These calculated values have been blurred a little, so none is exact

approximate HSE06 hybrid DFT run on CaF2 [No. 225], Y–vacancy defect pair (Y_Ca–Vac_Ca) finished: transition level above valence band (0/-1) = 1.38 eV
approximate HSE06 hybrid DFT run on InP, C–Se defect pair (C_P–Se_P) finished: binding energy (positive if they attract) (between neutral defects) = 2.05 eV
approximate HSE06 hybrid DFT run on anatase TiO2 [I41/amd], N on O's site next to Y on Ti's site (remark: N_O–Y_Ti(+6) may not be converged; the host may rearrange around N_O–Y_Ti(+6); the host may rearrange around N_O(+7); N_O(+7) may not be converged) finished: binding energy (positive if they attract) (N_O(+7) + Y_Ti(-1) → N_O–Y_Ti(+6)) = -0.23 eV
approximate HSE06 hybrid DFT run on baddeleyite-type HfO2, C–Ca defect pair (C_O–Ca_Hf) finished: transition level above valence band (0/-1) = 3.25 eV
approximate HSE06 hybrid DFT run on wurtzite GaN [P63mc], O on N's site next to interstitial H finished: binding energy (positive if they attract) (O_N(+1) + H_i(-1) → O_N–H_i(0)) = 0.99 eV
approximate HSE06 hybrid DFT run on BN [No. 216], O–vacancy defect pair (O_N–Vac_N) (remark: O_N–v_N can rearrange into a lower defect; v_N can rearrange into a lower defect) finished: binding energy (positive if they attract) (O_N(+1) + v_N(-1) → O_N–v_N(0)) = 3.27 eV
approximate HSE06 hybrid DFT run on ZnTe, P–vacancy defect pair (P_Te–Vac_Zn) (remark: P_Te–v_Zn can rearrange into a lower defect) finished: binding energy (positive if they attract) (between neutral defects) = 0.22 eV
approximate r2SCAN meta-GGA run on Ni, H_i migration finished: migration barrier (in all three dimensions) = 0.93 eV